{"formula": "cubic MgZrIrIn", "sg": "F-43m, cubic", "case": "tin on the indium site, in the growth that favours it most", "xc": "ML-r2SCAN with HSE06 band edges", "remark": "further charges may be stable", "energy of defect formation with the Fermi level at the gap centre [eV]": 0.4}
{"formula": "Cu2ZnGeSe4", "sg": "I-4", "case": "Al on Zn's site, in the growth that favours it most", "xc": "ML-r2SCAN with HSE06 band edges", "remark": "further charges may be stable", "energy of defect formation with the Fermi level at the gap centre [eV]": 0.4}
{"formula": "monoclinic PdSiSe3", "sg": "C2/m, monoclinic", "case": "hydrogen in an interstitial position", "xc": "an ML model of the study of a defect (r2SCAN+rVV10, against HSE06's band edges, with one trapped carrier's self-interaction removed)", "remark": "further charges may be stable", "defect formation energy E_f (EF at midgap, most favorable chemical potentials) [eV]": 1.3}
{"formula": "K2PtO3", "sg": "Cmcm", "case": "interstitial O, in the growth that favours it most", "xc": "ML-r2SCAN with HSE06 band edges", "remark": "further charges may be stable", "energy of defect formation with the Fermi level at the gap centre [eV]": 1.3}